I41/amd HfSiO4(101) on Pnma SrRuO3(010)
functional: ML-r²SCAN+rVV10
remark: this method failed a lab check
work of separation: 2.20 J/m²

Rh(001) on Y2SiO5(001) (X2 oxyorthosilicate structure)
functional: ML-r²SCAN+rVV10 with HSE06 band edges
electron barrier: 3.65 eV

amorphous La71Si29 oxynitride with 26% N
functional: an ML model of a learned potential
density: 5.47 g/cm³

amorphous B$_{35.6}$La$_{4.4}$O$_{60}$
functional: ML-r²SCAN+rVV10
remark: a learned potential made the glass
formation energy: -2.72 eV/atom